Predictions of a model fitted to DFT for possibly hypothetical materials (not first-principles results).

glassy Si0.83Al0.09B0.08O0.94N0.65 was studied in ML-r2SCAN (remark: a learned potential made the glass), where its total dielectric constant (electronic + ionic) equals 5.82.

Within ML-r2SCAN, amorphous Ge52Sb19Te20Se9 (remark: a learned potential made the glass) is found to have a total dielectric constant (electronic + ionic) of 29.5.